Estimated by a model fitted to DFT

ML-predicted DFT-HSE06 gives a Si atom occupying an O lattice site neighboring Li at an interstitial site (Si_O–Li_i) in monoclinic HfO2 a binding energy of the complex (Fermi level at the host's own trapped hole's level, energy released on pairing) of -0.93 eV.